Rough figures, taken from calculations and perturbed at random

crystal  case  theory  ε(0/-1) referenced to the valence band edge [eV]
4H-SiC  Cl_C substitution next to an extra, interstitial O atom  approximate HSE06  3.16